Surrogate-model predictions

Within surrogate DFT (r2SCAN), interstitial ruthenium diffusion in diamond-cubic Si in Fd3̄m (doubly positive) is found to have a migration barrier of 1.27 eV.

Interstitial tin diffusion in bulk 2H-WS₂ in P6₃/mmc (doubly positive) was studied in ML-hybrid DFT (HSE06), where its migration barrier equals 1.5 eV.

Within estimated DFT (r2SCAN), the bismuth–vacancy pair moving on the nickel sublattice in fcc Ni in Fm3̄m is found to have a migration barrier of 1.45 eV.

Within ML-estimated DFT (r2SCAN), interstitial rhenium diffusion in fluorite-type CaF₂ in Fm3̄m (singly positive) is found to have a migration barrier of 2.12 eV.

Within ML-hybrid DFT (HSE06), interstitial niobium diffusion in monoclinic ZrO₂ in P2₁/c (net charge +5) is found to have a migration barrier of 2.13 eV.

Within estimated hybrid DFT (HSE06), the bromine–vacancy pair moving on the phosphorus sublattice in zinc blende GaP in F4̄3m (singly positive) is found to have a migration barrier of 2.87 eV.

Within estimated hybrid DFT (HSE06), interstitial nitrogen diffusion in corundum Al₂O₃ in R3̄c (singly negative) is found to have a migration barrier of 2.01 eV.

Zn migration by the interstitial mechanism in ZrSiO4 in I41/amd (zircon-type, charge +2) was studied in estimated DFT (r2SCAN), where its migration barrier equals 0.08 eV.

Within ML-estimated hybrid DFT (HSE06), the carbon–vacancy pair moving on the selenium sublattice in zinc blende ZnSe in F4̄3m (net charge 0) is found to have a migration barrier of 2.04 eV.

Within surrogate DFT (r2SCAN), the tungsten–vacancy pair moving on the gallium sublattice in zinc blende GaSb in F4̄3m (net charge 0) is found to have a migration barrier of 1.85 eV.

Interstitial silicon diffusion in zinc blende BAs in F4̄3m (doubly positive) was studied in surrogate DFT (r2SCAN), where its migration barrier equals 1.68 eV.

Within ML-hybrid DFT (HSE06), Mo migration by the interstitial mechanism in InGaAs2 in P-4m2 (ordered zinc-blende, charge +4) is found to have a migration barrier of 1.54 eV.

The potassium–vacancy pair moving on the zinc sublattice in wurtzite ZnO in P6₃mc (triply negative) was studied in surrogate DFT (r2SCAN), where its migration barrier equals 1.49 eV.

The cadmium–vacancy pair moving on the titanium sublattice in rock salt TiC in Fm3̄m was studied in ML-estimated DFT (r2SCAN), where its migration barrier equals 5.02 eV.

Ru migration by the interstitial mechanism in InP in F-43m (zinc-blende, charge +1) was studied in surrogate hybrid DFT (HSE06), where its migration barrier equals 0.9 eV.

Within ML-hybrid DFT (HSE06), the rhenium–vacancy pair moving on the gallium sublattice in β-Ga₂O₃ in C2/m (doubly negative) is found to have a migration barrier of 2.77 eV.